# Predictions of a model fitted to DFT for materials that may not exist (not simulated directly)

Within ML-r2SCAN with HSE06's shift, melt-quenched amorphous CaO–SiO$_2$–GeO$_2$ (55 mol% CaO, 32 mol% SiO$_2$, 13 mol% GeO$_2$) (remark: a learned potential made the glass; this method failed a lab check) is found to have an estimated E$_{Tauc}$ of 5.5 eV.